Sr2Mg(BS3)2 in R-3m, (01-15) surface, from the bulk band edges / ML-DFT-HSE06 / VBM depth below vacuum 5.78 eV
Ag₂MgSiTe₃S in Cm, #8, nitrogen on the silicon site / an ML model of the study of a defect (r2SCAN, against HSE06's band edges) (remark: further charges may be stable) / defect formation energy for a midgap Fermi level, minimized over the allowed atomic chemical potentials 3.65 eV
Ni₂Si (100)/TiN (001) interface / ML-r2SCAN+rVV10 (remark: this method failed a lab check) / work of separation (WoS) 2.27 J/m^2
CuAu(101) on Hf-ended SrHfO3(101) (orthorhombic perovskite structure) / ML-r2SCAN+rVV10 with HSE06 band edges / electron barrier height 2.90 eV
Ca₂HfTaO₆ in P2₁/c, #14, (Ta_Hf + Hf_Ta) defect complex, charge: 0 / ML-DFT-r2SCAN / swap energy ΔE_swap for two nearby atoms -0.25 eV
Ag2SnSb in C2/m, (110) surface / ML-DFT-r2SCAN / work function φ 4.35 eV
(202̄1)-oriented GdLaAg surface in P6̄2m, #189 / ML-DFT-r2SCAN / surface energy σ 0.90 J/m^2
hexagonal Co (101̄0)/rock-salt LiF (100) interface / ML-r2SCAN+rVV10 with HSE06 band edges (remark: this method failed a lab check) / electron barrier height 5.58 eV
crystalline Zr₃NiC₄ on a-Al₂O₃ / ML-DFT-r2SCAN (remark: a learned potential made the glass) / W_sep (unrelaxed) 2.23 J/m^2
NiSb on an AlGaN₂ (0001) substrate / ML-DFT-r2SCAN / interfacial energy per unit area (γ_int) 1.59 J/m^2
β′-NbRu (111)/cubic CaO (100) interface, fit 2 / ML-r2SCAN+rVV10 with HSE06 band edges (remark: this method failed a lab check) / electron barrier height 1.44 eV
monoclinic NbAs₂ (001)/rhombohedral Ba₃W₂O₉ (112̄3) / ML-r2SCAN+rVV10 (remark: this method failed a lab check) / work of interfacial separation 1.25 J/m^2
Fe2P2O7 in Pnma / ML-r2SCAN+U (remark: without LO-TO splitting) / highest phonon wavenumber at q = 0 (without LO–TO splitting) 1185 cm⁻¹
KTaS₂ in P6₃/mmc, #194 / ML-DFT-r2SCAN / ΔH_f -1.34 eV/atom
a-Hf₀.₄₉Zr₀.₂₇Al₀.₂₄O₁.₈₈ / ML-r2SCAN+rVV10 (remark: a learned potential made the glass) / modulus of elasticity in tension 148 GPa
Ni2Cu2Zn3 in I4/mmm / ML-DFT-r2SCAN / ΔH_f -0.14 eV/atom
Ca₂TiO₄ in Pnma, #62, nitrogen on the oxygen site / ML-DFT-HSE06 (remark: further charges may be stable) / acceptor ionization energy (0/-) 2.62 eV
Zn4C3 in R-3m / ML-DFT-PBEsol / bulk modulus 116 GPa
Mn₂CAs in Fd3̄m, #227 / ML-r2SCAN+rVV10 / bulk modulus 117 GPa
(010)-oriented Y₃NiSn₇ surface in Amm2, #38 / ML-r2SCAN+rVV10 / work function φ 4.02 eV
a-S₀.₆₄As₀.₁₇Ga₀.₁₅Sn₀.₀₄ / ML-DFT-HSE06 (remark: a learned potential made the glass) / predicted electronic gap not counting tail states 2.31 eV
KC₆ in P6/mmm, #191 / ML-DFT-r2SCAN / resistivity ρ at 300 K 8.0 uOhm cm
Ta2Pt3S8 in Pbam / ML-DFT-HSE06 / predicted band gap 1.32 eV
HfRhIn in F4̄3m, #216 / ML-DFT-r2SCAN / predicted band gap 0.00 eV
(010)-oriented Bi₂Sc₃Te₇ surface in C2/m, #12 / ML-DFT-r2SCAN / work function φ 4.61 eV
solid solution of arsenic in molybdenum at a temperature of 650 K / ML-DFT-r2SCAN / ΔG_seg at grain boundaries -1.22 eV
(210)-oriented ThPd₂Ge surface in Pnma, #62 / ML-DFT-r2SCAN / surface energy σ 1.28 J/m^2
WS₂ in P6₃/mmc, #194, nitrogen on the sulfur site / an ML model of the study of a defect (r2SCAN+rVV10, against HSE06's band edges) (remark: further charges may be stable) / defect formation energy for a midgap Fermi level, minimized over the allowed atomic chemical potentials 0.86 eV
BP in F4̄3m, #216, beryllium on the boron site / an ML model of the study of a defect (r2SCAN, against HSE06's band edges) (remark: further charges may be stable) / defect formation energy for a midgap Fermi level, minimized over the allowed atomic chemical potentials 0.77 eV
ScAl2N3 in Amm2 / ML-DFT-HSE06 / electronic part of the relative permittivity (ε_el) 4.86
largely disordered Pd3Zr on amorphous ZrO2 / ML-DFT-r2SCAN (remark: a learned potential made the glass) / W_sep (unrelaxed) 3.26 J/m^2
amorphous Si61Al34Ti5 oxide / ML-r2SCAN+rVV10 (remark: a learned potential made the glass) / formation energy E_f -3.03 eV/atom